Estimated by a model fitted to DFT

Formula	Space group	Case	Functional	Result
zinc-blende GaSb	F-43m	S on Sb's site next to Te on Sb's site	ML-HSE06	binding energy (positive if they attract) (S_Sb(+1) + Te_Sb(+1) → S_Sb–Te_Sb(+2)) -0.09 eV
α-quartz SiO2	-	substitutional Sr on the Si site in the first coordination shell of Hf occupying one Si site	ML-estimated HSE06	fixed-charge binding energy (q = +1) 0.82 eV
ZB GaAs	-	nearest-neighbor pair of an extra, interstitial C atom and substitutional Zn on the Ga sublattice	ML-HSE06	binding energy of the complex formed via Zn_Ga(-1) + C_i(+2) → Zn_Ga–C_i(+1) 1.04 eV
sphalerite (ZnS)	-	Ag on Zn's site next to Mo on Zn's site	ML-HSE06	charge-conserving binding energy for Ag_Zn(-1) + Mo_Zn(+2) → Ag_Zn–Mo_Zn(+1) 0.87 eV
wurtzite ZnO	-	Cu_Zn-Na_i pair	ML-predicted HSE06	binding energy (positive if they attract) (Fermi level at the valence band's top) -0.02 eV
cubic Y2O3	Ia-3	La substituting for Y immediately neighbouring a single H interstitial	estimated HSE06	pair binding energy at total charge +1 0.02 eV
cuprite Cu2O	-	nearest-neighbour configuration of Cl occupying one O site and one Nb atom in place of a host Cu atom	ML-predicted HSE06	binding energy of the neutral pair 1.37 eV
zinc-blende AlAs	-	Mg substituting for Al adjacent to the Li_i defect	estimated HSE06	pair binding energy at total charge 0 0.51 eV
C	Fd-3m	one Si atom in place of a host C atom next to an interstitial Co atom	ML-predicted HSE06	binding energy of the pair in charge state +1 -0.04 eV
polar orthorhombic HfO2	-	interstitial K atom and an interstitial O atom on neighbouring sites	estimated HSE06	stabilization energy of the pair in K_i(+1) + O_i(+1) → K_i–O_i(+2) 0.04 eV
Hf0.5Zr0.5O2 in hafnia's polar orthorhombic form, with Hf and Zr in alternate (001) planes	-	one Cd atom in place of a host Zr atom adjacent to a vacancy left by a missing O atom	ML-estimated HSE06	binding energy for Cd_Zr(-2) + v_O(-2) → Cd_Zr–v_O(-4) 0.77 eV
4H-SiC	P63mc	nearest-neighbor pair of an extra, interstitial carbon atom and titanium replacing a carbon atom	surrogate HSE06	binding energy with the Fermi level at mid-gap 1.36 eV
monoclinic ZrO2	P21/c	Ca in place of one Zr atom beside B substituting for Zr	ML-estimated HSE06	binding energy of the complex formed via B_Zr(-1) + Ca_Zr(0) → B_Zr–Ca_Zr(-1) 1.49 eV
rock-salt MgO	-	Ga_Mg-Ni_Mg complex	ML-predicted HSE06	fixed-charge binding energy (q = +1) 0.05 eV
wurtzite AlN	-	Mn-on-Al substitution with Se on the N sublattice as its nearest neighbour	ML-predicted HSE06	binding energy (positive if they attract) (Mn_Al(+2) + Se_N(+1) → Mn_Al–Se_N(+3)) -0.48 eV
InGaZnO4	P2/m	1NN complex of Mg substituting for Zn with the Sc-on-In substitution, an ordered alloy	ML-predicted HSE06	charge-conserving binding energy for Mg_Zn(0) + Sc_In(+1) → Mg_Zn–Sc_In(+1) 0.02 eV